Q: What does ML-r²SCAN+rVV10 give for V(110) on Li3PO4(010) (lithiophosphate structure) (remark: this method failed a lab check)?
A: The contact angle (CA) is 135 degrees.

Q: What does ML-r²SCAN+rVV10 give for Tl(0001) on orthorhombic perovskite-type YAlO3(100) (remark: this method failed a lab check)?
A: The contact angle (CA) is 74 degrees.

Q: What does ML-r²SCAN+rVV10 give for Ag(111) on fluorite-type PbF2(111) (remark: this method failed a lab check)?
A: The contact angle (CA) is 124 degrees.

Task: estimate the ML-r²SCAN+rVV10 result for Mg(0001) on YAlO3(100) (orthorhombic perovskite structure) (remark: this method failed a lab check).
Answer: contact angle (CA) 62 degrees

Q: What does ML-r²SCAN+rVV10 give for Sr(001) on matlockite-type LaOBr(001) (remark: this method failed a lab check)?
A: The contact angle (CA) is 103 degrees.

Task: estimate the ML-r²SCAN+rVV10 result for Co(0001) on Co2Si-type Ni2Si(100) (remark: this method failed a lab check).
Answer: contact angle (CA) 61 degrees

Task: estimate the ML-r²SCAN+rVV10 result for La(111) on rock salt-type VC(110) (remark: this method failed a lab check).
Answer: contact angle (CA) 0 degrees

Q: What does ML-r²SCAN+rVV10 give for Mg(0001) on Mg-terminated cubic perovskite-type KMgF3(001) (remark: this method failed a lab check)?
A: The contact angle (CA) is 116 degrees.